Estimates, from a fitted model

# ML-estimated band gap energy [electron volts]; ML-estimated shear modulus [GPa]; ML-estimated thermal conductivity [W/m·K]; ML-estimated static relative permittivity; ML-estimated Youngs modulus [GPa]
Al0.17Ga0.83P: 2.31 53 27.2 10.9 133
Sn0.6In0.4S: 1.16 20.0 0.87 30.2 48.9
KNa2SbSe0.2S3.8: 2.67 8.5 0.86 10.0 21.7
Sm2SeCl4: 3.62 22.7 0.87 13.0 58
TaTl3PbS5: 1.68 10.9 0.395 47.1 28.0
K2Sn3O4: 2.19 19.2 2.42 11.1 47.4
SeAsP: 1.76 12.4 3.42 11.2 30.3
Ba3Ta2O8: 5.17 30.1 1.88 15.4 79
Cs2Te0.06Pt2.94S4: 1.83 8.9 1.72 9.5 23.4
K2Mg3H2S3O12F4 (space group Cmc21): 8.11 26.9 1.68 5.5 65
Ag3ZnBi3Ca2O10: 2.10 30.6 1.05 21.7 81
Si2In6O13: 4.06 63 5.2 11.6 169
Al0.94In0.06N: 5.33 121 26.8 9.5 298
BAs0.85Sb0.15: 1.66 120 281 10.0 269
Ca1.9Si0.1Sn: 0.75 23.6 1.17 23.1 56
La3AsS4.25Se0.75Br2: 2.52 21.6 0.77 14.5 55
CsEr2Ag3Se5: 1.79 22.2 0.56 13.8 56
Ga3AgTe5: 1.19 18.9 1.42 12.0 48.9
KLaGe0.96Si0.04S4: 3.42 14.1 1.17 11.4 35.7
SrNiGeSe4: 1.32 19.7 1.03 13.6 50
CsAg2Cl3: 4.12 5.6 0.194 7.7 14.8
Ag4CdCl6: 3.31 7.9 0.354 8.6 21.6
SrMn0.6Zn0.4As2O7: 3.39 35.9 2.00 9.5 90
NaTlCl4: 3.52 5.1 0.77 7.2 13.5
Co0.9Cd0.1Se (space group I-4m2, tetragonal): 0.78 25.8 2.10 13.8 67
Cs2PbI3.8Br2.2 (space group Fm-3m): 1.66 5.5 0.296 10.2 14.1
MgBi2Se4: 0.59 20.8 0.91 72 53
As4SnSe7: 1.17 18.3 0.81 73 45.4
Rb3Au0.95I0.05O: 1.62 8.8 0.76 9.3 23.0
Ca0.8Mn0.2BiClO2: 2.62 25.4 1.31 15.9 63
Li2CdGeSe4: 2.20 15.0 2.06 8.8 39.3
MoS1.93Te0.07: 1.75 39.2 44.5 13.0 95